Predictions of a model fitted to DFT for possibly hypothetical materials (not first-principles results)

Sb3Cu4GaW8O32 [P-1], (11-1) surface / ML-r2SCAN / ionization energy 5.69 eV
Nd₂GeB₂O₈(001) surface [No. 60] / ML-r2SCAN (remark: 4f levels left out) / ionization energy 6.61 eV
Sr₃Sc₃Ag₃Sn₂Pd₂S₁₇(110) surface [No. 3] / ML-r2SCAN / ionization energy 5.47 eV
Hg6Sc2S9 [P-4n2], (100) surface / ML-r2SCAN / ionization energy 6.07 eV
CsZnPH4Br4 [P21/c], (10-4) surface / ML-r2SCAN / ionization energy 6.70 eV
magnesium indium selenide (MgIn₂Se₄) [No. 121], (110) slab / ML-r²SCAN+rVV10 / ionization energy 6.17 eV
Pa₃AsN₄(010) surface [No. 63] / ML-r2SCAN / ionization energy 5.03 eV
CaLaNb2O3N3 [Pm], (10-2) surface / ML-r2SCAN / ionization energy 4.82 eV
copper aluminum telluride (CuAlTe₂) [No. 29], (100) slab / ML-r2SCAN / ionization energy 5.06 eV
Pb₂AlSbO₆(10-1) surface [No. 15] / ML-r2SCAN / ionization energy 5.71 eV
Sr₆ZrP₅S₈BrO₁₂(010) surface [No. 35] / ML-r2SCAN / ionization energy 5.85 eV
MnOF [P21/m], (001) surface / ML-r²SCAN+rVV10 / ionization energy 7.06 eV